Estimates from a network trained on simulations (not calculations)

At the ML-r2SCAN+SOC level, triclinic C₁₀H₂₀O₇ (P1̄, triclinic) shows a SOC-induced valence-band spin splitting of 0.00 meV. According to ML-r²SCAN, hexagonal Y₁₀GaAg₅Ge₂C (P6̄m2, hexagonal) has a R_min at the reflectivity dip of 41.1 %.